# Output of a DFT surrogate (not simulated directly)

Calculations on PbZrO3/PbHfO3 on KNbO3(001) with an ML model of a dielectric-dependent hybrid with spin–orbit coupling (remark: this method failed a lab check) yield a conduction-band offset (PbHfO3 minus PbZrO3) of -0.15 eV.

With ML-HSE06 with spin–orbit coupling, we obtain for the GaAs–Al0.9375Ga0.0625As0.25P0.75 heterointerface, (001) orientation, at the in-plane lattice constant of InP (remark: this method failed a lab check) a valence-band offset (GaAs minus Al0.9375Ga0.0625As0.25P0.75) of 0.68 eV.

Calculations on Be8GaCo5Ni3 (#129) with ML-r2SCAN yield an enthalpy of formation of -0.31 eV atom⁻¹.

With ML-r2SCAN+U, we obtain for Mn16GeSi15O48 (#1) a bulk modulus K of 96 GPa.

Calculations on the Cu2MnSi(0001) surface (#164) with ML-r2SCAN yield a N adsorption energy (r2SCAN) of 0.45 eV.

Calculations on the BaPt2Ni(001) surface (#59) with ML-r2SCAN yield a H adsorption energy (r2SCAN) of -0.40 eV.

Calculations on Sc3TiFe9Co2Rh9 (#160) with ML-r2SCAN yield an estimated electronic band gap of 0.00 eV.

With ML-r2SCAN+rVV10, we obtain for Y4PuSb2Mo2O21 (#63) an enthalpy of formation of -2.66 eV atom⁻¹.